Calculated results with some random noise added

With approximate hybrid DFT (HSE06), we obtain for N on O's site next to a vacancy of O in monoclinic HfO2 in P21/c a binding energy of the complex (energy cost of separating the pair) for N_O[−] + V_O[+] → (N_O-V_O)[0] of 0.63 eV.